Estimated by a model fitted to DFT

CoGa(110) [Pm-3m]/YNi2(100) [Fd-3m] by ML-estimated r²SCAN+rVV10 => work of separation per unit area 3.19 J m⁻²
YGe3(010) [Cmcm]/CsPbCl3(100) [Pm-3m] by ML-estimated r²SCAN+rVV10 (remark: this method failed a lab check: work of separation) => work of separation per unit area 1.2 J m⁻²
HoTl(111) [Pm-3m]/IrGe(011) [Pnma] by ML-estimated r²SCAN+rVV10 => work of separation per unit area 2.92 J m⁻²
W(110)–CoSi2(110) interface by ML-estimated r²SCAN+rVV10 (remark: this method has passed no lab check, and failed one on pairs that react) => interface separation energy 4.63 J m⁻²
Fm-3m Co2MnAl(100) on Fddd TiSi2(001) by ML-estimated r²SCAN+rVV10 => work of separation per unit area 4.17 J m⁻²
Ti5Si3(10-10) [P6_3/mcm]/Ti3SiC2(0001) [P6_3/mmc] by ML-estimated r²SCAN+rVV10 => work of separation per unit area 4.35 J m⁻²
CoSn(20-21) [P6/mmm]/Ta2N(0001) [P-31m] by ML-estimated r²SCAN+rVV10 => work of separation per unit area 4.15 J m⁻²
Pm-3m HfRu(100) on Pm-3m Sc3InN(110) by ML-estimated r²SCAN+rVV10 => work of separation per unit area 3.3 J m⁻²
W(110) [Pm-3n]/VFeSb(110) [F-43m] by ML-estimated r²SCAN+rVV10 (remark: this method failed a lab check: work of separation) => work of separation per unit area 4.17 J m⁻²
NiB(010) [Cmcm]/CdSe(110) [F-43m] by ML-estimated r²SCAN+rVV10 (remark: this method failed a lab check: work of separation) => work of separation per unit area 0.95 J m⁻²
LaZn5(10-10) [P6/mmm]/Sc2C(01-11) [P-3m1] by ML-estimated r²SCAN+rVV10 => work of separation per unit area 2.51 J m⁻²
Pt(111)–Sn-terminated Ti2SnC(0001) interface by ML-estimated r²SCAN+rVV10 (remark: this method has passed no lab check, and failed one on pairs that react) => interface separation energy 3.53 J m⁻²